Surrogate-model predictions

[surrogate r²SCAN+rVV10] Ti2InN(0001) on a LaMg(110) substrate: ideal work of separation (W_sep) = 2.7 J/m^2
[surrogate r²SCAN+rVV10] SrPd2(100) on a Bi2Al4O9(100) substrate (remark: this method failed a lab check: work of separation): ideal work of separation (W_sep) = 2.16 J/m^2
[surrogate r²SCAN+rVV10] RuAl(110)/LiCl(110) (remark: this method failed a lab check: a work of adhesion's change between two substrates): separation work = 0.62 J/m^2
[surrogate r²SCAN+rVV10] PtSn(10-10) on an AlF3(10-14) substrate (remark: this method failed a lab check: work of separation): ideal work of separation (W_sep) = 0.43 J/m^2
[surrogate r²SCAN+rVV10] Pnma TiSi(001) on Pnma Cr3C2(001): ideal work of separation (W_sep) = 3.92 J/m^2
[surrogate r²SCAN+rVV10] NiSi(111) on a hexagonal NbN(10-10) substrate: ideal work of separation (W_sep) = 2.49 J/m^2
[surrogate r²SCAN+rVV10] Pm-3m CoAl(110) on I4/m Zr5Te4(110): ideal work of separation (W_sep) = 1.65 J/m^2
[surrogate r²SCAN+rVV10] Fm-3m YH2(111) on Pmmn Ag3Sn(001): ideal work of separation (W_sep) = 1.42 J/m^2
[surrogate r²SCAN+rVV10] Cmcm BaPdS2(110) on R-3m YOF(0001): ideal work of separation (W_sep) = 0.31 J/m^2
[surrogate r²SCAN+rVV10] P63/mcm Hf5Ge3(10-10) on Fm-3m Co2FeAl(100): ideal work of separation (W_sep) = 4.43 J/m^2
[surrogate r²SCAN+rVV10] Ba2Nb5O9(001) on a Ba2ZrO4(001) substrate (remark: this method failed a lab check: work of separation): ideal work of separation (W_sep) = 2.54 J/m^2
[surrogate r²SCAN+rVV10] YB12(111) on a MoSi2(110) substrate: ideal work of separation (W_sep) = 4.1 J/m^2
[surrogate r²SCAN+rVV10] Pm-3n V3Ge(111) on P63/mmc WS2(0001) (remark: this method failed a lab check: work of separation): ideal work of separation (W_sep) = 1.34 J/m^2
[surrogate r²SCAN+rVV10] Mo(110) on a B(10-11) substrate (remark: this method failed a lab check: work of separation): ideal work of separation (W_sep) = 4.51 J/m^2
[surrogate r²SCAN+rVV10] TaC(100) on a Ni3Sn4(20-1) substrate: ideal work of separation (W_sep) = 1.72 J/m^2
[surrogate r²SCAN+rVV10] P6322 Ni3N(11-21) on Pnnm CuSe2(010): ideal work of separation (W_sep) = 1.88 J/m^2
[surrogate r²SCAN+rVV10] Be(10-11) on a NbB2(10-11) substrate: ideal work of separation (W_sep) = 3.23 J/m^2
[surrogate r²SCAN+rVV10] C2/m In2Ge2O7(110) on R3m MoS2(0001): ideal work of separation (W_sep) = 0.33 J/m^2
[surrogate r²SCAN+rVV10] Ce(001)/LiNbO3(11−20) (remark: this method failed a lab check: a work of adhesion's change between two substrates): separation work = 2.12 J/m^2
[surrogate r²SCAN+rVV10] P-3m1 Ta2C(01-11) on Fd-3m LaRh2(100): ideal work of separation (W_sep) = 3.97 J/m^2
[surrogate r²SCAN+rVV10] P6/mmm YSi2(11-20) on Pnma IrGe(011): ideal work of separation (W_sep) = 2.31 J/m^2
[surrogate r²SCAN+rVV10] Cu6Sn5(001) on a CaZn2P2(0001) substrate (remark: this method failed a lab check: work of separation): ideal work of separation (W_sep) = 1.11 J/m^2
[surrogate r²SCAN+rVV10] As2O5(100) on a LiI(100) substrate: ideal work of separation (W_sep) = 1.29 J/m^2
[surrogate r²SCAN+rVV10] CoSi(110) on an InOF(101) substrate (remark: this method failed a lab check: work of separation): ideal work of separation (W_sep) = 1.53 J/m^2